A fitted model's guesses for real and hypothetical materials (not calculations):

tetragonal ordered SrSe0.8S0.2 [No. 139] | ML-r2SCAN+rVV10 | maximum phonon frequency: 248 cm-1
Cs2MnF5 [P4/mmm] | ML-r2SCAN+U | maximum phonon frequency: 607 cm-1
Sr2MgSb2 [P42/mcm] | ML-r2SCAN+rVV10 | maximum phonon frequency: 275 cm-1
trigonal ordered Mg0.5Zn0.5O [No. 156] | ML-r2SCAN meta-GGA | maximum phonon frequency: 659 cm-1
monoclinic GaBO3 (gallium borate) [No. 12] | ML-r2SCAN meta-GGA | maximum phonon frequency: 1361 cm-1
orthorhombic Ca1 Nd2 O5 Zn1 [No. 62] | ML-r2SCAN meta-GGA | maximum phonon frequency: 612 cm-1
monoclinic Ca5 Cd1 O6 [No. 12] | ML-r2SCAN meta-GGA | maximum phonon frequency: 553 cm-1
CdSrCuO3 [C2/m] | ML-r2SCAN meta-GGA | maximum phonon frequency: 595 cm-1
monoclinic C3 K4 Rb2 S9 [No. 15] | ML-r2SCAN+rVV10 | maximum phonon frequency: 1057 cm-1
trigonal Ca3 O6 Se1 [No. 150] | ML-r2SCAN meta-GGA | maximum phonon frequency: 744 cm-1
tetragonal Al1 Mn1 Ti1 [No. 129] | ML-r2SCAN meta-GGA | maximum phonon frequency: 366 cm-1
orthorhombic Bi3 Cu2 Hf1 S8 [No. 53] | ML-r2SCAN meta-GGA | maximum phonon frequency: 339 cm-1